Ba2ZnO3 (space group C2/c); ML-r2SCAN meta-GGA; vibrational Helmholtz energy A_vib at 100 K 38.3 meV/atom
Nb2S5 (010) (space group Pmmn, no. 59); ML-r2SCAN meta-GGA; energy of filled surface states above the top of the valence band 0.177 eV
As4Cl4F8 (space group P21/c, no. 14); ML-r2SCAN+SOC; r2SCAN band gap with spin-orbit coupling 4.91 eV
CrIrTe (space group Amm2, no. 38); ML-r2SCAN meta-GGA; absorptive part ε_2 of the complex permittivity for 633 nm light 18.0
Fe3ZnP2 (space group P4/mmm, no. 123); ML-r2SCAN meta-GGA; DOS at the Fermi level 0.455 per eV per atom
Sr2Pd7Zn12 (space group P-6, no. 174); ML-r2SCAN meta-GGA; absorptive part ε_2 of the complex permittivity for 633 nm light 13.7
ZrTi3Co2 (space group Cmcm); ML-r2SCAN meta-GGA; lowest free-carrier plasma energy 2.04 eV
KInAl2Te4 (space group I422, no. 97); ML-r2SCAN shifted to the HSE06 gap; double refraction at long wavelengths 0.211